ML estimates for possibly hypothetical materials (not simulated directly).

| compound | symmetry | functional | mean plasma frequency [eV] |
|---|---|---|---|
| CaCuSn | P63/mmc | ML-r2SCAN, from the Fermi surface | 4.96 |